Machine-learning estimates, not calculations

At the ML-estimated HSE level, Re on Be's site next to Te on O's site in wurtzite BeO (space group P63mc) (remark: shallow levels aren't counted) shows a (+2/+1) CTL above the VBM of 3.82 eV.
According to surrogate HSE, the C_O-Ca_Zn associate in OZn (remark: shallow levels aren't counted) has a (+2/+1) CTL above the VBM of 0.89 eV.
At the ML-estimated HSE level, the Te_C-Naᵢ associate in 4H-CSi (remark: shallow levels aren't counted) shows a (+3/+1) CTL above the VBM of 1.83 eV.
At the estimated HSE level, the Ga_N-V_B associate in h-BN (remark: shallow levels aren't counted) shows a (−1/−2) CTL above the VBM of 4.68 eV.
According to ML-estimated HSE, the Si_Sn-Naᵢ associate in cassiterite (O₂Sn) (remark: shallow levels aren't counted) has a (+2/+1) CTL above the VBM of 0.15 eV.
At the estimated HSE level, the Sc_Ga-Nᵢ associate in GaN (remark: shallow levels aren't counted) shows an acceptor ionization energy (0/−1) of 2.44 eV.
At the estimated HSE level, the As_O-Crᵢ associate in monoclinic HfO₂ (remark: shallow levels aren't counted) shows an acceptor ionization energy (0/−1) of 4.01 eV.
According to surrogate HSE, S on N's site next to a vacancy of Si in beta-Si3N4 (space group P63/m) (remark: shallow levels aren't counted) has a (−1/−2) CTL above the VBM of 2.87 eV.
According to estimated HSE, the V_Ga-Oᵢ associate in monoclinic GaInO₄Zn (space group No. 10) (an ordered alloy) (remark: shallow levels aren't counted) has a (+2/+1) CTL above the VBM of 0.5 eV.
According to estimated HSE, the Nb_Al-Si_Al associate in corundum (Al₂O₃) (remark: shallow levels aren't counted) has a (+1/0) CTL above the VBM of 6.36 eV.
At the ML-predicted HSE level, the Ba_Zr-Se_O associate in monoclinic O₂Zr (space group No. 14) (remark: shallow levels aren't counted) shows a (+4/+2) CTL above the VBM of 0.84 eV.
At the ML-estimated HSE level, C on La's site next to interstitial F in hexagonal La2O3 (space group P-3m1) (remark: shallow levels aren't counted) shows a (−4/−6) CTL above the VBM of 4.58 eV.
According to ML-predicted HSE, the I_As-Si_Ga associate in CuAu-I ordered In₀.₅Ga₀.₅As (an ordered alloy) (remark: shallow levels aren't counted) has a (+3/+1) CTL above the VBM of 0.37 eV.
According to ML-predicted HSE, the Se_O-V_Zr associate in monoclinic ordered Hf₀.₅Zr₀.₅O₂ (space group No. 7) (an ordered alloy) (remark: shallow levels aren't counted) has a (+2/0) CTL above the VBM of 1.95 eV.
According to ML-estimated HSE, Fe on Sn's site next to Ta on Sn's site in alpha-SnO (space group P4/nmm) (remark: shallow levels aren't counted) has a (+2/+1) CTL above the VBM of 0.13 eV.
At the ML-predicted HSE level, the Mo_Ga-V_O associate in beta-Ga₂O₃ (remark: shallow levels aren't counted) shows a (+2/+1) CTL above the VBM of 2.34 eV.
According to surrogate HSE, the P_Al-Si_Al associate in AlN (remark: shallow levels aren't counted) has a (+3/+1) CTL above the VBM of 3.18 eV.
According to estimated HSE, As on O's site next to F on O's site in cubic Sc2O3 (space group Ia-3) (remark: shallow levels aren't counted) has a (0/−2) CTL above the VBM of 5.33 eV.
According to surrogate HSE, the Ag_Si-C_Si associate in Si (remark: shallow levels aren't counted) has an acceptor ionization energy (0/−1) of 0.65 eV.
According to ML-estimated HSE, the Si_B-Zr_B associate in c-AsB (remark: shallow levels aren't counted) has a (+1/0) CTL above the VBM of 1.77 eV.
According to ML-estimated HSE, the Al_C-Fᵢ associate in cubic diamond (C) (remark: shallow levels aren't counted) has an acceptor ionization energy (0/−1) of 1.68 eV.
At the surrogate HSE level, P on O's site next to Ti on Ge's site in rutile GeO2 (space group P42/mnm) (remark: shallow levels aren't counted) shows a (+6/+5) CTL above the VBM of 0.13 eV.
According to ML-HSE, the Al_Ti-Fᵢ associate in anatase O₂Ti (space group No. 141) (remark: shallow levels aren't counted) has a (−1/−2) CTL above the VBM of 1.32 eV.
According to ML-HSE, the Mg_Hf-Mo_Si associate in hafnon (HfO₄Si) (remark: shallow levels aren't counted) has a (−2/−3) CTL above the VBM of 6.46 eV.
At the ML-estimated HSE level, Na on Ga's site next to interstitial Li in zinc-blende GaAs (space group F-43m) (remark: shallow levels aren't counted) shows an acceptor ionization energy (0/−1) of 0.04 eV.
According to ML-predicted HSE, the S_O-V_N associate in orthorhombic N₂OSi₂ (space group No. 36) (remark: shallow levels aren't counted) has a (+1/0) CTL above the VBM of 2.96 eV.
According to estimated HSE, the Sc_Ca-Oᵢ associate in cubic CaF₂ (remark: shallow levels aren't counted) has a (+1/0) CTL above the VBM of 3.53 eV.
At the ML-HSE level, the Ba_Cd-Mo_Cd associate in CdTe (remark: shallow levels aren't counted) shows a (+1/0) CTL above the VBM of 0.76 eV.
According to estimated HSE, the Ca_Cu-Niᵢ associate in cuprite (Cu₂O) (remark: shallow levels aren't counted) has a (+2/+1) CTL above the VBM of 0.23 eV.
According to ML-estimated HSE, the C_Ce-Li_Ce associate in fluorite CeO₂ (remark: shallow levels aren't counted) has a (−3/−5) CTL above the VBM of 3.37 eV.
According to surrogate HSE, Y on Si's site next to interstitial K in alpha-quartz SiO2 (space group P3221) (remark: shallow levels aren't counted) has a (+2/+1) CTL above the VBM of 0.36 eV.
At the ML-HSE level, the Te_Se-Cᵢ associate in 2H-Se₂W (remark: shallow levels aren't counted) shows a (+1/0) CTL above the VBM of 0.96 eV.